Properties predicted by machine learning for real and hypothetical materials.

When HfTiAg in P6̄2m, No. 189 is calculated with ML-r²SCAN, the daylight transmission at 10 nm thickness is 20.9 %. When Li₃Pt₉B₅ in Cmcm, No. 63 is calculated with ML-r²SCAN, the daylight transmission at 10 nm thickness is 24.4 %. We ran ML-r²SCAN on LaZn₂AlB in Imm2, No. 44 and found that its daylight transmission at 10 nm thickness is 20.8 %. We ran ML-r²SCAN+rVV10 on Ca₄TiTe₅ in I4/mmm, No. 139 and found that its daylight transmission at 10 nm thickness is 81.6 %. When SrIr2Al10 in Cmcm is calculated with ML-r²SCAN, the daylight transmission at 10 nm thickness is 12.3 %. We ran ML-r²SCAN on Ba3In2Ge3 in P63/mmc and found that its daylight transmission at 10 nm thickness is 26.8 %. When VMg3Ag2 in Pmc21 is calculated with ML-r²SCAN, the daylight transmission at 10 nm thickness is 20.9 %. When ScRu3Al2 in P4/mmm is calculated with ML-r²SCAN, the daylight transmission at 10 nm thickness is 46.4 %. We ran ML-r²SCAN+rVV10 on YCrGaSe in P6₃/mmc, No. 194 and found that its daylight transmission at 10 nm thickness is 36.8 %. When CuSc₂S₄ in Fd3̄m, No. 227 is calculated with ML-r²SCAN, the daylight transmission at 10 nm thickness is 78.8 %. We ran ML-r²SCAN on Ti₅Al₂Zn₃Fe₁₀N₅ in C222₁, No. 20 and found that its daylight transmission at 10 nm thickness is 23.4 %. We ran ML-r²SCAN on Ta₂Be₁₇V₂Ru₆ in P3m1, No. 156 and found that its daylight transmission at 10 nm thickness is 18.4 %. We ran ML-r²SCAN on Ti₆NiGa₂ in P6̄2m, No. 189 and found that its daylight transmission at 10 nm thickness is 22.3 %. We ran ML-r²SCAN on FeNi11As2Pt in Cm and found that its daylight transmission at 10 nm thickness is 19.7 %. We ran ML-r²SCAN on Sr₆GaAl₂ in Immm, No. 71 and found that its daylight transmission at 10 nm thickness is 41.4 %. When Se₂RhZn₂ in P2₁2₁2, No. 18 is calculated with ML-r²SCAN, the daylight transmission at 10 nm thickness is 50.0 %. When TaIrCu in P4/mmm, No. 123 is calculated with ML-r²SCAN, the daylight transmission at 10 nm thickness is 20.9 %. When Sr₃Y₆Zn₃Bi₄Pb₂ in I4̄, No. 82 is calculated with ML-r²SCAN+rVV10, the daylight transmission at 10 nm thickness is 30.6 %. When V₆Cr₂Ga in C2/m, No. 12 is calculated with ML-r²SCAN, the daylight transmission at 10 nm thickness is 16.2 %. We ran ML-r²SCAN on Y₂CuAg in P4/mmm, No. 123 and found that its daylight transmission at 10 nm thickness is 53.5 %. We ran ML-r²SCAN on NaLi₇Sc₈Ir₁₆ in R3̄, No. 148 and found that its daylight transmission at 10 nm thickness is 30.5 %. When SrLa₁₁ in P6/mmm, No. 191 is calculated with ML-r²SCAN, the daylight transmission at 10 nm thickness is 21.5 %. We ran ML-r²SCAN+rVV10 on Ti₄Ag₃Pb₆Se₉S₇ in P3, No. 143 and found that its daylight transmission at 10 nm thickness is 39.1 %. We ran ML-r²SCAN on Sr₃Mg₇Zn₂ in R3̄m, No. 166 and found that its daylight transmission at 10 nm thickness is 38.1 %. We ran ML-r²SCAN on Zn₅FeReNi in F4̄3m, No. 216 and found that its daylight transmission at 10 nm thickness is 18.5 %. We ran ML-r²SCAN on LiYbTe₂ in R3̄m, No. 166 and found that its daylight transmission at 10 nm thickness is 85.1 %. When Zr4Sc2Ni18Pd9Pt3 in P3m1 is calculated with ML-r²SCAN, the daylight transmission at 10 nm thickness is 18.5 %. We ran ML-r²SCAN on Al₆Fe₁₈Ag₆Pt₂Au₃ in C2/m, No. 12 and found that its daylight transmission at 10 nm thickness is 27.6 %. We ran ML-r²SCAN on Sc₈P₃Te₄Se in R3̄m, No. 166 and found that its daylight transmission at 10 nm thickness is 48.1 %. We ran ML-r²SCAN on Pt₇Bi₃ in C2/m, No. 12 and found that its daylight transmission at 10 nm thickness is 14.6 %. We ran ML-r²SCAN on SrPt₂Zn₉ in I4₁/amd, No. 141 and found that its daylight transmission at 10 nm thickness is 25.3 %. We ran ML-r²SCAN on MgAlB4 in Cmmm and found that its daylight transmission at 10 nm thickness is 51.4 %.